# A fitted model's guesses for real and hypothetical materials

Calculations on monolayer PtTe2 on TiTe2 with ML-r2SCAN+rVV10 with HSE06 band edges (remark: this method failed a lab check) yield an n-SBH of 0.84 eV.
Calculations on 1L-h-BN in contact with nickel ditelluride with ML-r2SCAN+rVV10 with HSE06 band edges (remark: this method failed a lab check) yield an n-SBH of 3.41 eV.